GaSn2Y6 (space group P-62m) was studied in ML-r2SCAN meta-GGA, where its interband ε2 (1.5 eV) equals 20. Ba2Ca4Fe15O27 (space group P2/c) was studied in ML-r2SCAN meta-GGA, where its interband ε2 (1.5 eV) equals 1.2. Within ML-r²SCAN+rVV10, C2Hf3Sc (space group P-3m1) is found to have an interband ε2 (1.5 eV) of 15. Mg4Mo5Nb4 (space group C2/m) was studied in ML-r2SCAN meta-GGA, where its interband ε2 (1.5 eV) equals 35.